# Learned estimates of DFT results for possibly hypothetical materials (not calculations)

- CoPt(101) [P4/mmm]/ScNi2(111) [Fd-3m]: ML-r²SCAN+rVV10 (remark: this method failed a lab check) interface separation energy 4.5 J m-2
- C14H12BrNO (space group Immm): ML-r²SCAN shear modulus 4.6 GPa
- NiZr4 (space group I4/m), (2 1 0)-oriented surface: ML-r²SCAN work function 3.8 eV
- Mg2B4MoWO14 (space group C2/c): ML-r²SCAN mh* 5 m_0
- K3AuO(110) [Pm-3m] on GdTaO4(001) [P2/c]: ML-r²SCAN+rVV10 with HSE06 band edges (remark: 4f levels left out) valence-band offset (K3AuO minus GdTaO4) 4.0 eV
- F6GaKNaTl (space group F-43m), (1 1 1)-oriented surface: ML-r²SCAN surface formation energy 0.4 J m-2
- AlCOSc (space group P6_3mc), Ru_O: ML-r²SCAN with HSE06 band edges (remark: further charges may be stable) trap level Et − Ev (-/0) 1.0 eV
- BaAu3Ga2 (space group Pnma): ML-r²SCAN plasma frequency ωp 3.0 eV